Machine-learning estimates, not calculations

At the estimated HSE06 level, an interstitial Na atom directly beside the Sn_Ge substitutional defect in diamond-cubic Ge (Fd-3m) shows a binding energy with pair and constituents neutral of 0.04 eV. At the estimated HSE06 level, the Cl_N-V_N complex in h-BN (P63/mmc) shows an energy released by the reaction Cl_N(+2) + v_N(0) → Cl_N–v_N(+2) of 0.78 eV. According to ML-predicted HSE06, a complex of an Al_Si substitution and O in place of one Si atom in silicon has a binding energy (positive if they attract) (Al_Si(-1) + O_Si(0) → Al_Si–O_Si(-1)) of 1.38 eV. At the estimated HSE06 level, Fe on Si's site next to Li on Si's site in alpha-quartz SiO2 (P3221) shows a stabilization energy of the pair in Fe_Si(+1) + Li_Si(+1) → Fe_Si–Li_Si(+2) of 0.76 eV. According to ML-HSE06, Be on Hf's site next to a vacancy of Hf in monoclinic HfO2 has a pair binding energy for a Fermi level at the conduction band's bottom of -0.92 eV. At the ML-predicted HSE06 level, Cd on the W sublattice and Nb at a site normally held by W on neighbouring sites in bulk 2H-WS2 shows a defect-pair binding energy for Cd_W(0) + Nb_W(-1) → Cd_W–Nb_W(-1) of 0.17 eV. At the estimated HSE06 level, Sb substituting for Zr as a nearest neighbour of Y on the Zr sublattice in monoclinic ZrO2 shows an energy released by the reaction Sb_Zr(-1) + Y_Zr(-1) → Sb_Zr–Y_Zr(-2) of -0.09 eV. At the ML-predicted HSE level, Re on W's site next to interstitial vanadium (V, which isn't a vacancy) in 2H-WSe2 (P63/mmc) shows a binding energy of the complex (positive = bound) for Re$_\text{W}^{0}$ + vanadium$_\text{i}^{0}$ → (Re$_\text{W}$-vanadium$_\text{i}$)$^{0}$ of 0.84 eV.